Machine-learning estimates, not calculations

[ML-predicted r2SCAN+rVV10] Pm-3m Fe4N(100) on P63/mmc Cr2AlC(0001): work per unit area to separate the interface into two free surfaces = 5.48 J m⁻²
[ML-predicted r2SCAN+rVV10] Pa-3 PdAs2(111) on P6_3/mmc Co(0001): work per unit area to separate the interface into two free surfaces = 2.9 J m⁻²
[ML-predicted r2SCAN+rVV10] Pm-3m TiIr3(110) on P6_3mc BeO(10-10) (remark: this method failed a lab check: work of separation): work per unit area to separate the interface into two free surfaces = 1.16 J m⁻²
[ML-predicted r2SCAN+rVV10] Pnnm CrB4(101) on Pm-3m ScPt3(100): work per unit area to separate the interface into two free surfaces = 4.37 J m⁻²
[ML-predicted r2SCAN+rVV10] P6/mmm NbB2(0001) on Pm-3m VRh3(111): work per unit area to separate the interface into two free surfaces = 5.55 J m⁻²
[ML-predicted r2SCAN+rVV10] P-6m2 NbN(10-12) on I-42d CuGaSe2(101) (remark: this method failed a lab check: work of separation): work per unit area to separate the interface into two free surfaces = 2.58 J m⁻²
[ML-predicted r2SCAN+rVV10] Fm-3m DyH2(110) on Ia-3 Y2O3(110) (remark: this method failed a lab check: work of separation): work per unit area to separate the interface into two free surfaces = 1.81 J m⁻²
[ML-predicted r2SCAN+rVV10] Fm-3m Pb(111) on Fm-3m HfB12(111): work per unit area to separate the interface into two free surfaces = 1.85 J m⁻²